Please note that all values here are machine-learned estimates of the indicated method's results, not actual calculations or measurements. Some random noise has been added.

The ML-estimated HSE06 hybrid DFT result for the interstitial trapping energy of a monovacancy with one P substituted in its first shell in diamond cubic Si (Fd-3m) after capturing an interstitial Li atom (remark: all defects neutral) is 2.2 eV.
Method: ML-estimated r2SCAN meta-GGA; property: work of separation; structure: a film of beryllium(0001) on Nb-ended niobium diboride (0001) (aluminium diboride type) with F impurities at 1.4e15 cm⁻² at the interface (remark: not checked against measurements); value: about 0.1 J/m².
Entry for interstitial Zr attached to the vacancy-dopant cluster Te3V in diamond-cubic germanium: ML-estimated HSE06 hybrid DFT capture energy (drop in energy on adding one neutral interstitial to the neutral cluster) = 1.76 eV.
Property: binding energy of the complex (neutral defects, positive if bound); system: As substituting for Si paired with Sb substituting for Si in zinc-blende SiGe (ordered alloy structure); ML-estimated HSE06 hybrid DFT value: 0.5 eV.
In the case of the F interstitial at the buried interface of YNi-covered silicon(100) (remark: an idealized interface), the dopant segregation energy (best interface site relative to the semiconductor interior, negative if the interface is preferred) from ML-estimated r2SCAN meta-GGA is -2.3 eV.
The table lists the ML-estimated r2SCAN meta-GGA segregation energy (negative when the best interface site is more stable than a site inside the semiconductor) for N on the Ge sublattice at the interface of germanium(100) with an overlayer of manganese monosilicide (remark: an idealized interface) as -2.2 eV.
If you need the segregation energy per dopant atom for substitutional N on the Ge site in the interfacial region of Ni₃Ge (Cu3Au type)/germanium(100) (remark: an idealized interface), ML-estimated r2SCAN meta-GGA gives -2.5 eV.
Within the ML-estimated r2SCAN meta-GGA approximation, the relaxed separation work for CuAu(101)/tantalum monoboride (111) (CrB type) with 1.3e15 atoms/cm² of C between film and substrate (remark: not checked against measurements) takes the value 1.0 J/m².
The ML-estimated HSE06 hybrid DFT number for the binding energy (positive if they attract) (between neutral defects) of the niobium-hafnium pair (Nb(i)–Hf(Ti)) in rutile titania is about 0.7 eV.
The relaxed separation work (lower of the values for leaving the impurity on the film or on the substrate) for niobium(110)/hafnium oxide (101) (tetragonal zirconia structure) with B at 0.44 monolayer coverage between film and substrate (remark: this method failed a lab check: a work of adhesion's change between two substrates), according to ML-estimated r2SCAN+rVV10, is 1.5 J/m².
Checked the ML-estimated r2SCAN meta-GGA interface segregation energy (referenced to the dopant inside the semiconductor, negative if the best interface site attracts it) for a single Hf interstitial at the interface between copper dialuminide (relaxed from COD 9012196) and silicon(100) (remark: an idealized interface) and got -2.8 eV.
Applied to Ta at an interstitial site at the boundary between silicon(100) and a film of bismuth (remark: an idealized interface), ML-estimated r2SCAN meta-GGA gives the segregation energy as about -0.3 eV.
[ML-estimated HSE06 hybrid DFT] The E_bind (positive if bound) for neutral pair from neutral constituents for the (Zn_Zr + C_Zr) complex in ordered Hf0.5Zr0.5O2 (Pc, #7, ordered arrangement of the alloy atoms) is 0.3 eV.
The ML-estimated HSE06 hybrid DFT number for the binding energy E<sub>b</sub> for neutral defects (isolated defects minus complex) of the complex formed by a Li-on-Ga substitution and an Al-on-Ga substitution in gallium phosphide (GaP) is 0.6 eV.
For the pairing energy (neutral pair from neutral constituents, positive means attraction) of a nickel–oxygen defect pair (Ni_{i}–O_{i}) in Ge, ML-estimated HSE06 hybrid DFT yields about 0.8 eV.
Method: ML-estimated r2SCAN+rVV10; property: relaxed work of adhesion; structure: a film of tin(100) on gallium oxide (100) (β-gallia structure) with 8.9 N atoms per square nanometre at the interface (remark: this method failed a lab check: a work of adhesion's change between two substrates); value: about 0.4 J/m².
Within the ML-estimated HSE06 hybrid DFT approximation, the association energy for neutral defects (> 0 is attractive) for the $\mathrm{P_{Se}}$–$\mathrm{S_{i}}$ pair in zinc blende ZnSe takes the value 1.5 eV.
Result for lead(001) bonded to yttrium orthosilicate (001) (X2 oxyorthosilicate type) with 8.3 atoms/nm² of S in between (remark: this method failed a lab check: a work of adhesion's change between two substrates), ML-estimated r2SCAN+rVV10 level, film-substrate work of separation (including relaxation, with the impurity remaining on the surface where it is more stable): 0.6 J/m².
